Compound	Symmetry	Case	Theory	Result
Cr5Si3B	P63/mcm	(10-10) surface	an ML model of the study of adsorption in HSE06 (starting from r²SCAN+rVV10's structures)	E$_{ads}$ of HCOO (HSE06) -2.09 eV
HfIn$_2$Ag$_2$Hg$_5$Se$_2$S$_9$(100) surface	Cmc2$_1$	-	ML-RPBE	DFT-RPBE adsorption energy E$_{ads}$ of H 0.57 eV
Ba$_3$GaSb$_3$Ir$_5$(10-10) surface	P6$_3$mc	-	an ML model of the study of adsorption in HSE06 (starting from r²SCAN's structures)	HSE06-calculated hydrogen adsorption energy ΔE_H -0.83 eV
Ru$_5$Ir(113) surface	Cmmm	-	an ML model of the study of adsorption in HSE06 (starting from r²SCAN's structures)	HSE06-calculated chlorine adsorption energy ΔE_Cl -1.47 eV
CoNiCu$_4$(101) surface	P4/mmm	-	ML-RPBE	DFT-RPBE adsorption energy E$_{ads}$ of H -0.33 eV
Sn$_3$K(112) surface	I4/mmm	-	ML-RPBE	DFT-RPBE adsorption energy E$_{ads}$ of S -0.47 eV
MgRhCuIn	Pmmm	(112) surface	ML-RPBE	DFT-RPBE adsorption energy E$_{ads}$ of H -0.42 eV
Rh4S	P-421c	(101) surface	an ML model of the study of adsorption in HSE06 (starting from r²SCAN's structures)	HSE06-calculated hydrogen adsorption energy ΔE_H -0.74 eV
LaRh$_6$Sn$_4$(0001) surface	P-6m2	-	an ML model of the study of adsorption in HSE06+D4 (starting from r²SCAN's structures)	ΔE$_{ads}$(CO) at the HSE06-D4 level -2.86 eV
Co$_3$GaSb$_2$(0001) surface	P6/mmm	-	ML-r²SCAN	r²SCAN adsorption energy of H -0.74 eV
TiCr$_2$As$_3$(10-12) surface	P6$_3$/mmc	-	ML-r²SCAN	r²SCAN adsorption energy of F -1.78 eV
Rb$_3$ZrPu$_2$O$_9$(0001) surface	P-3m1	-	ML-r²SCAN	r²SCAN adsorption energy of H -1.38 eV
NaInTe$_2$(10-11) surface	R-3m	-	ML-r²SCAN	OOH adsorption energy (r2SCAN) 3.80 eV
Y10Zn5Fe3Co2C5	C2/m	(20-1) surface	ML-r²SCAN	r²SCAN adsorption energy of O -2.80 eV
Pd$_{16}$Te$_7$(110) surface	I-43m	-	ML-BEEF-vdW, on RPBE's structures	ΔE$_{ads}$ of C* (DFT, BEEF-vdW) 3.15 eV
DyPdGe(101) surface	Pnma	-	an ML model of the study of adsorption in HSE06 (starting from r²SCAN+rVV10's structures)	E$_{ads}$ of CO (HSE06) -1.28 eV
Ba$_{15}$Sr$_5$Po$_8$Ge$_8$(021) surface	Pbcn	-	ML-RPBE	DFT-RPBE adsorption energy E$_{ads}$ of O -1.13 eV
Pd$_2$LiGa(112) surface	I4/mmm	-	ML-RPBE	DFT-RPBE adsorption energy E$_{ads}$ of H -0.30 eV
TiPt$_2$Zn$_2$(010) surface	C2/m	-	ML-BEEF-vdW, on RPBE's structures	ΔE$_{ads}$ of H* (DFT, BEEF-vdW) -0.20 eV
Zr$_6$MoZn$_5$(110) surface	Cmmm	-	ML-r²SCAN	r²SCAN adsorption energy of H -1.07 eV
Pr2MgFeO6	C2/m	(100) surface	ML-RPBE	DFT-RPBE adsorption energy E$_{ads}$ of C 3.50 eV
Co$_9$Ni$_2$Ge$_{26}$(0001) surface	P-3m1	-	ML-RPBE	OH adsorption energy (RPBE) 0.13 eV
Ca$_2$Al$_3$As$_3$Te$_2$(100) surface	Imm2	-	ML-RPBE	DFT-RPBE adsorption energy E$_{ads}$ of N 0.60 eV
CuAu$_2$(0001) surface	P-6m2	-	an ML model of the study of adsorption in HSE06 (starting from r²SCAN's structures)	HSE06-calculated hydrogen adsorption energy ΔE_H 0.16 eV